# Approximate values from a learned model for materials that may not exist (not calculations)

| Compound | Symmetry | Functional | R2SCAN gap with the coupling [eV] |
|---|---|---|---|
| orthorhombic Bi2YRb3Te6 | No. 35 | ML-r²SCAN with spin–orbit coupling | 0.92 |
| Fr2TeO2F4 | C2/m | ML-r²SCAN with spin–orbit coupling | 3.64 |